Cs6Cd3Hg2Se11 (space group Cc) by ML-evGW0 → estimated bandgap energy 2.87 eV
cadmium(II) telluride (CdTe) (space group F-43m, #216), neodymium incorporated on the tellurium sublattice by ML-HSE (remark: further charges may be stable; 4f levels left out) → (0/-) CTL above the VBM 1.24 eV
amorphous Al64Sb21Ca15 oxynitride with 30% N by ML-r2SCAN+rVV10 (remark: a learned potential made the glass) → mass density (ρ) 3.93 g/cm^3
interface of In0.4375Al0.5625As0.25P0.75 with Al0.0625Ga0.9375As0.5P0.5 on a (001) Al0.9375Ga0.0625As substrate by ML-HSE06 with spin–orbit coupling (remark: this method failed a lab check) → valence band offset E_v(In0.4375Al0.5625As0.25P0.75) − E_v(Al0.0625Ga0.9375As0.5P0.5) -0.46 eV
Al0.8125Ga0.1875Sb/InAs0.375P0.625 on GaSb(001) by ML-HSE06 with spin–orbit coupling (remark: this method failed a lab check) → valence band offset E_v(Al0.8125Ga0.1875Sb) − E_v(InAs0.375P0.625) 0.40 eV
film of crystalline HfWC2 on amorphous HfO2, with 2 interfacial O atoms per nm² by ML-r²SCAN (remark: a learned potential made the glass) → W_sep (unrelaxed) 3.77 J/m2
crystalline W3Ag on amorphous ZrO2 by ML-r²SCAN (remark: a learned potential made the glass) → W_sep (unrelaxed) 2.65 J/m2
interface of InAs0.125P0.4375Sb0.4375 with AlSb on a (001) AlAs0.375Sb0.625 substrate by ML-HSE06 with spin–orbit coupling (remark: this method failed a lab check) → valence band offset E_v(InAs0.125P0.4375Sb0.4375) − E_v(AlSb) 0.05 eV
single-layer Sb2Te3 supported on Pt3Sn(111) by ML-r2SCAN+rVV10 → W_ad (unrelaxed) 1.30 J/m2
Si22.5Mg17.7O53.8N6 glass by ML-r2SCAN with HSE06's shift (remark: a learned potential made the glass; this method failed a lab check) → estimated Tauc band gap 5.64 eV
As2Li4PSbSr4 (space group Pnma, #62) by ML-r²SCAN → electronic dielectric constant 7.47
PtSi2O6 (space group P21/c) by ML-r²SCAN → high-frequency dielectric constant ε_∞ (r2SCAN) 3.96
Pd8ScSn2 (space group Immm, #71) by ML-r²SCAN → plasma frequency 4.51 eV
Sc2Ni3PtP4 (space group P-4m2) by ML-r²SCAN → ΔE_f -0.93 eV per atom
film of Mo3Lu on amorphous ZrO2 by ML-r²SCAN (remark: a learned potential made the glass) → W_sep (unrelaxed) 3.66 J/m2
Cr3PtV4 (space group P4/mmm, #123), (111)-oriented surface by ML-RPBE → DFT (RPBE) adsorption energy for H* -0.78 eV
C4H8Br2O2Zn (space group P2_1/c, #14) by ML-r²SCAN → rigidity modulus 5.1 GPa
LiAlSi2As4 (space group Pc), at 300 K by ML-r²SCAN → isotopically pure lattice thermal conductivity 22.2 W/m·K
I-42d AgInS2(110)/Pbam PbZrO3(100) interface by ML-r2SCAN+rVV10 with HSE06 band edges → valence band offset E_v(AgInS2) − E_v(PbZrO3) 0.18 eV
CFN2Pr (space group Cmcm, #63) by ML-r²SCAN → high-frequency dielectric constant ε_∞ (r2SCAN) 4.02
Bi(0001)/ScPO4(100) by ML-r2SCAN+rVV10 with HSE06 band edges → Schottky barrier height for electrons 1.91 eV
AlMo(BO3)2 (space group R-3), (0001) surface by ML-r2SCAN+U+rVV10 → ionization potential 5.32 eV
InLaO2 (space group R-3m, #166) by ML-r²SCAN → high-frequency dielectric constant ε_∞ (r2SCAN) 6.69
P-42m AgIn5Se8(001)/P-3m1 MgCl2(0001) interface by ML-r2SCAN+rVV10 with HSE06 band edges → valence band offset E_v(AgIn5Se8) − E_v(MgCl2) 3.17 eV
interface of GaSb0.125As0.875 with ZnSe0.1875S0.8125 on a (001) GaP substrate by ML-HSE06 with spin–orbit coupling (remark: this method failed a lab check) → valence band offset E_v(GaAs0.875Sb0.125) − E_v(ZnS0.8125Se0.1875) 1.80 eV
C2/m CuAl(10-1)/P6_3/mmc Hf(10-10) by ML-r2SCAN+rVV10 (remark: this method failed a lab check) → work of separation (WoS) 3.72 J/m2
AgO3Pd (space group Cmmm, #65) by ML-r2SCAN+rVV10 → estimated bandgap energy 0.00 eV
non-crystalline 25Ta₂O₅·43.7HfO₂·31.2SrO by ML-r2SCAN+rVV10 (remark: a learned potential made the glass) → mass density (ρ) 7.56 g/cm^3
amorphous Y30Ti29Sc22Si19 oxide by ML-r2SCAN with HSE06's shift (remark: a learned potential made the glass; this method failed a lab check) → estimated Tauc band gap 4.55 eV
I4_1/a SrMoO4(101)/P-3m1 SrMg2Bi2(10-11) by ML-r2SCAN+rVV10 (remark: this method failed a lab check) → work of separation (WoS) 0.70 J/m2
Ca25Sb3P2Rh10 (space group Fmm2) by ML-r²SCAN → plasma frequency 1.61 eV
R-3m B6P(10-11)/Pa-3 RuTe2(110) interface by ML-r2SCAN+rVV10 with HSE06 band edges → valence band offset E_v(B6P) − E_v(RuTe2) -0.58 eV